| Formula | Space group | Method | Surface energy [J/m²] |
|---|---|---|---|
| Mo1 N6 Ta5 (001) surface | No. 12 | ML-r2SCAN | 2.0 |